Machine-learning estimates, not calculations

## Ta3N5(011) with a Cr(110) overlayer
ML-r2SCAN+rVV10 results
remark: this method failed its lab check
work of separation: 2.5 J/m²

## perovskite YScO3(100) covered by cubic AlP(110)
ML-r2SCAN+rVV10 results
work of separation: 1.99 J/m²

## Au(111) on TaC(001) (rock salt structure)
ML-r2SCAN+rVV10 results
remark: this method has passed no lab check, and failed one on pairs that react
work of separation: 1.83 J/m²

## rhombohedral Ba3W2O9(01-12) covered by marcasite-type CuSe2(010)
ML-r2SCAN+rVV10 results
remark: this method failed a lab check: work of separation
work of separation: 0.3 J/m²

## rutile IrO2(100) covered by cubic Pd3Sn(100)
ML-r2SCAN+rVV10 results
work of separation: 2.18 J/m²

## hexagonal Nb2GaC(0001) covered by hexagonal MoC(11-20)
ML-r2SCAN+rVV10 results
work of separation: 5.04 J/m²

## Pm-3m TbZn(110) on I4/mcm Ni2B(211)
ML-r2SCAN+rVV10 results
work of separation: 3.39 J/m²

## PbFCl-type LaSF(101) covered by tetragonal BaHfN2(001)
ML-r2SCAN+rVV10 results
work of separation: 0.73 J/m²

## cubic SnTe(100) covered by monoclinic HfZrO4(001) [ferroelectric hafnia (100)]
ML-r2SCAN+rVV10 results
work of separation: 0.45 J/m²

## P212121 BaSiO3(001) on R-3m MgB9N(0001)
ML-r2SCAN+rVV10 results
work of separation: 1.26 J/m²

## C2/m Ta2Te3(20-1) on R-3c Ti2O3(0001)
ML-r2SCAN+rVV10 results
work of separation: 1.12 J/m²

## tetragonal CoPt(001) covered by orthorhombic Ni3B(001)
ML-r2SCAN+rVV10 results
work of separation: 4.73 J/m²

## W2C(111) with a CuPd(110) overlayer
ML-r2SCAN+rVV10 results
remark: this method has passed no lab check, and failed one on pairs that react
work of separation: 3.66 J/m²

## scheelite-type CaZnF4(101) covered by C40 NbGe2(10-10)
ML-r2SCAN+rVV10 results
remark: this method failed a lab check: work of separation
work of separation: 1.45 J/m²

## antifluorite K2Te(111) covered by rhombohedral MnTiO3(01-12)
ML-r2SCAN+rVV10 results
work of separation: 0.46 J/m²

## Li(110) on Al2O3(0001) (corundum structure)
ML-r2SCAN+rVV10 results
remark: this method failed a lab check: a work of adhesion's change between two substrates
work of separation: 1.96 J/m²